These calculated values have been blurred a little, so none is exact

crystal & symmetry & system & theory & remark & result \\
\hline
InP & F-43m & P-site As with an adjacent P vacancy, q = +1, zinc-blende & approximate HSE06 & - & kinetic barrier to long-range diffusion (in all three dimensions) 2.65 eV \\
HfZrO4 & Pc & Al on Zr's site next to Mg on Hf's site, an ordered alloy & approximate HSE06 & Al_Zr–Mg_Hf can rearrange into a lower defect & binding energy of the -3 complex -0.48 eV \\
rock-salt MgO & - & substitutional B on the Mg sublattice next to a H atom at an interstitial site & approximate HSE06 & - & binding energy associated with B_Mg(+1) + H_i(-1) → B_Mg–H_i(0) 4.18 eV \\
Si & Fd-3m & nitrogen migration by the interstitial mechanism, diamond-cubic, charge -1 & approximate HSE06 & - & hopping barrier for long-range diffusion (in all three dimensions) 0.96 eV \\
sapphire (Al2O3) & - & Hf at an Al site paired with a Si_Al substitution & approximate HSE06 & - & binding energy of the +2 complex -0.69 eV \\
AlN & - & Fe_Al–V_Al complex carrying total charge -3, wurtzite, unpaired electrons: 5 & approximate r2SCAN & - & migration enthalpy (within the (0 0 1) plane) 3 eV \\
monoclinic HfO2 & - & nearest-neighbor pair of tungsten substituting for hafnium and a La_Hf substitution & approximate HSE06 & - & stabilization energy of the pair in La_Hf(0) + W_Hf(+2) → La_Hf–W_Hf(+2) 0.43 eV \\
InGaZnO4 & P2/m & substitutional Ga on the Zn site next to a single In vacancy, an ordered alloy & approximate HSE06 & Ga_Zn–v_In can rearrange into a lower defect & binding energy (positive if they attract) (Ga_Zn(+1) + v_In(-2) → Ga_Zn–v_In(-1)) 0.36 eV \\
zinc-blende GaAs & - & In_Ga-Mg_Ga complex & approximate HSE06 & - & energy gain upon In_Ga(0) + Mg_Ga(-1) → In_Ga–Mg_Ga(-1) -0.08 eV \\
BN & F-43m & H interstitial and an empty B lattice site on neighbouring sites & approximate HSE06 & - & transition level above valence band (-1/-2) 2.25 eV \\
rhombohedral LaAlO3 & - & nearest-neighbor pair of substitutional strontium on the lanthanum sublattice and nitrogen at an oxygen site & approximate HSE06 & the host may rearrange around N_O–Sr_La(+1) & CBM-referenced depth of ε(+1/-1) 4.16 eV \\
monoclinic ZrO2 & P21/c & Sr substituting for Zr as a nearest neighbour of Cl substituting for O & approximate HSE06 & the host may rearrange around Cl_O(+3); the host may rearrange around Sr_Zr(0) & binding energy of the +4 complex 0.99 eV \\
GeO2 & - & interstitial Mn atoms in charge state +3, rutile, unpaired electrons: 4 & approximate r2SCAN & - & migration enthalpy (along [0 0 1]) 0.94 eV \\
bixbyite In2O3 & Ia-3 & Zr on the In site next to an In vacancy & approximate HSE06 & - & charge-conserving binding energy for Zr_In(+1) + v_In(-3) → Zr_In–v_In(-2) 1.68 eV \\
wurtzite GaN & - & C_N substitutional defect and the Ca-on-Ga substitution side by side & approximate HSE06 & - & binding energy with pair and constituents neutral 0.61 eV \\
3C-SiC & - & complex of B at a Si site and C in place of one Si atom & approximate HSE06 & - & charge-conserving binding energy for B_Si(0) + C_Si(0) → B_Si–C_Si(0) 0.81 eV \\
zinc-blende ZnTe & - & Al atom occupying a Zn site paired with a V_Te vacancy & approximate HSE06 & the host may rearrange around Al_Zn–v_Te(-1); Al_Zn–v_Te can rearrange into a lower defect; v_Te can rearrange into a lower defect & binding energy (positive if they attract) (Al_Zn(+1) + v_Te(0) + 2 e⁻ → Al_Zn–v_Te(-1)) 2.38 eV \\
diamond & - & nearest-neighbour pair of S substituting for C and the Si_C substitutional defect & approximate HSE06 & - & complex binding energy, S_C(-1) + Si_C(0) → S_C–Si_C(-1) 0.38 eV \\
β-Si3N4 & - & nearest-neighbor pair of phosphorus at a silicon site and boron on the silicon site & approximate HSE06 & some electrons of B_Si–P_Si(-4) may be the host's own; B_Si–P_Si(-4) may not be converged & position of the -2/-4 level above the VBM 5.57 eV \\
bixbyite Sc2O3 & - & Mg_Sc substitution next to a nitrogen atom occupying an oxygen site & approximate HSE06 & - & location of ε(+3/+2) above the valence band edge 1.32 eV \\
α-quartz SiO2 & - & first-neighbour pair formed by an empty O lattice site and As on the Si sublattice & approximate HSE06 & - & binding energy (positive if they attract) (between neutral defects) 2.58 eV \\
2H-WSe2 & P63/mmc & Cl replacing a Se atom paired with a Cl atom occupying a Se site & approximate HSE06 & - & thermodynamic 0/-1 level above the valence band 1.01 eV \\
β-Ga2O3 & - & one Ga atom in an interstitial position and substitutional N on the O site side by side & approximate HSE06 & - & fixed-charge binding energy (q = +2) 2.58 eV \\
cubic Y2O3 & - & complex of Ca replacing an Y atom and a vacant O site & approximate HSE06 & - & binding energy associated with Ca_Y(-1) + v_O(0) → Ca_Y–v_O(-1) 0.45 eV \\
bulk 2H-MoS2 & - & C_S-Ti_Mo pair & approximate HSE06 & - & binding energy of the complex formed via C_S(0) + Ti_Mo(-2) → C_S–Ti_Mo(-2) -0.37 eV \\
ZnSe & - & interstitial Mg atoms with charge +2, zinc-blende & approximate HSE06 & - & migration energy (in all three dimensions) 0.67 eV \\